crystal	space group	theory	result
orthorhombic Mg2FeNiGe2	Ibam, no. 72	ML-DFT-r2SCAN	ħω_p 2.45 eV
monoclinic TiErPb	C2/c, no. 15	ML-DFT-r2SCAN	ħω_p 1.65 eV
trigonal CeMg2CdRu7	P-31m, no. 162	ML-DFT-r2SCAN	ħω_p 3.22 eV
monoclinic CaPdPt	Pm, no. 6	ML-DFT-r2SCAN	ħω_p 3.47 eV
tetragonal HgPPt3	I4/mmm, no. 139	ML-DFT-r2SCAN	ħω_p 4.95 eV
monoclinic YSc3Ga4Ni2	Cm, no. 8	ML-DFT-r2SCAN	ħω_p 2.77 eV
MgPd3	Pm-3m	ML-DFT-r2SCAN	ħω_p 5.94 eV
tetragonal CaAgZnSi2	I-4m2, no. 119	ML-DFT-r2SCAN	ħω_p 4.78 eV
rhombohedral LaYSbS	R3m, no. 160	ML-r2SCAN+rVV10	ħω_p 3.52 eV
triclinic Ca2YCu9	P1, no. 1	ML-DFT-r2SCAN	ħω_p 4.04 eV
AgSnTeSe4	Imma	ML-DFT-r2SCAN	ħω_p 2.42 eV
V3Cu	Cmcm	ML-DFT-r2SCAN	ħω_p 3.09 eV
orthorhombic HfTaNb3	Cmcm, no. 63	ML-DFT-r2SCAN	ħω_p 5.94 eV
RbGd2Se6	Immm	ML-DFT-r2SCAN	ħω_p 3.51 eV
hexagonal AcNi3	P6_3/mmc, no. 194	ML-r2SCAN, from the Fermi surface	⟨ħω_p⟩ 2.84 eV
orthorhombic ZrRuSi	Pnma, no. 62	ML-DFT-r2SCAN	ħω_p 1.98 eV
monoclinic ordered Ta2B11Mo1.5W7.5	C2/m, no. 12	ML-DFT-r2SCAN	ħω_p 4.85 eV
K2In2IrO6	C2/m	ML-DFT-r2SCAN	ħω_p 0.82 eV
HfTi5Ni6	Cmmm	ML-DFT-r2SCAN	ħω_p 3.99 eV
orthorhombic AcTi8O7	Cmmm, no. 65	ML-DFT-r2SCAN	ħω_p 2.52 eV
cubic ZrCoIrAl	F-43m, no. 216	ML-DFT-r2SCAN	ħω_p 3.37 eV
monoclinic BeCd7Bi8As8	C2/m, no. 12	ML-r2SCAN+rVV10	ħω_p 1.97 eV
LaTa2ZrC4	P2/m	ML-DFT-r2SCAN	ħω_p 4.50 eV
Sc2NbIr4W2	I222	ML-DFT-r2SCAN	ħω_p 3.79 eV
tetragonal YSc4Cu5	P4/mmm, no. 123	ML-DFT-r2SCAN	ħω_p 4.79 eV
La6Nb2BC4	R-3m	ML-DFT-r2SCAN	ħω_p 2.35 eV
rhombohedral Zr2NbFe3CuGe2	R3m, no. 160	ML-DFT-r2SCAN	ħω_p 1.58 eV
hexagonal TiMn6Sn6	P6/mmm, no. 191	ML-DFT-r2SCAN	ħω_p 3.01 eV
orthorhombic Ca6Pd5In	Immm, no. 71	ML-DFT-r2SCAN	ħω_p 4.34 eV
orthorhombic YbCo2HgBi2	Amm2, no. 38	ML-DFT-r2SCAN	ħω_p 1.84 eV
Ge5Se5S2	C2/m	ML-r2SCAN+rVV10	ħω_p 2.54 eV
orthorhombic Ir3Zn	Imm2, no. 44	ML-DFT-r2SCAN	ħω_p 5.86 eV